formula & method & remark & n-type barrier height [eV] \\
\hline
ZrNi$_2$Ga contact on c-BN(001) & ML-r2SCAN with HSE06 band edges & this method failed a lab check & 3.2 \\
TiAl$_3$ contact on GaP(100) & ML-r2SCAN with HSE06 band edges & this method failed a lab check & 1.0 \\
Mo$_5$Si$_3$ contact on GaP(100) & ML-r2SCAN with HSE06 band edges & this method failed a lab check & 1.2 \\
CaBi$_2$ contact on ZnSe(001) & ML-r2SCAN with HSE06 band edges & this method failed a lab check & 0.6 \\